Estimates from a network trained on simulations for materials that may not exist.

When Mg (0001)/Si3Ge (112) [diamond structure (110)] is calculated with ML-r2SCAN+rVV10 (remark: this method failed a lab check), the W_sep is 1.75 J/m².